Ti2Ga2GeTe4Mo6 (#62) by ML-DFT (LDA) -> B0 80 GPa
ordered Ca3Se0.5Te0.5 (#200) by ML-DFT-r2SCAN -> B0 25.8 GPa